These calculated values have been blurred a little, so none is exact

[approximate HSE06 hybrid DFT] baddeleyite-type HfO2, vacant Hf site complexed with interstitial H (remark: the host may rearrange around v_Hf(-2)): binding energy of the complex for (Va_Hf-H_i)^- formed from Va_Hf^2- + H_i^+ (energy released on pairing) = 2.13 eV